Learned estimates of DFT results (not simulated directly).

We ran ML-DD-RSH-CAM on a Mg antisite on the B site (Mg_{B}) in MgLiBN₂ [#119] (remark: further charges may be stable) and found that its (+/0) thermodynamic transition level above the valence band edge is 1.76 eV.